Approximate values from a learned model for materials that may not exist (not first-principles results):

Compound, Space group, Theory, R(633 nm) [%]
Ag3Al3Ga, P21/m, ML-r²SCAN, 76
Ag2Al7Ca2Mg, R-3m, ML-r²SCAN, 65
As8Si3Te4S, R-3m, ML-r²SCAN, 51
In18Ni16Pt, Immm, ML-r²SCAN, 49
Hf4Sc2Ta3, P63/mcm, ML-r²SCAN, 55
Co2Rh3Y3, P-62m, ML-r²SCAN, 56
In5La5Nb2Rh3, P-31m, ML-r²SCAN, 57
Co12Gd, Imm2, ML-r²SCAN, 61
Co4Li, I4/m, ML-r²SCAN, 64
CuRh4Zr5, Pnnm, ML-r²SCAN, 57
Sr2Au4SnGa3, P-4m2, ML-r²SCAN, 68
Ca2Ge2SrTe2, Immm, ML-r²SCAN, 31
Ir7Si4, R-3m, ML-r²SCAN, 51
Sc4SnO4, C2/m, ML-r2SCAN+rVV10, 34
As3Ge, R-3m, ML-r²SCAN, 44
CuPt2Yb4, R-3m, ML-r²SCAN, 57
Co3Sn8Pd2Ru, R-3m, ML-r²SCAN, 52
PdNi2In2, P4/nmm, ML-r²SCAN, 54
BLa2, Pnma, ML-r²SCAN, 60
Ag7Al2V2, Imm2, ML-r²SCAN, 60
TiIr3, Pm-3m, ML-r²SCAN, 56
ordered Zr0.5Ti0.5B, Amm2, ML-r²SCAN, 47
AgGaPtSc, F-43m, ML-r²SCAN, 60
Mn4Pd, Pm, ML-r²SCAN, 52
Y5PdAu4, P4/mmm, ML-r²SCAN, 55
AlGe2Sc2, P4/mbm, ML-r²SCAN, 53
CCoMg4Te, Cmcm, ML-r²SCAN, 40
BrPTi3, Cmcm, ML-r²SCAN, 53
Au2Ga2Mg2Pd, R-3m, ML-r²SCAN, 71
Cu35Ga16Pd16Pt5, P-1, ML-r²SCAN, 64
Pt6Ti2Y, Fmmm, ML-r²SCAN, 56
Ba2Ge3Sc, Pmm2, ML-r²SCAN, 39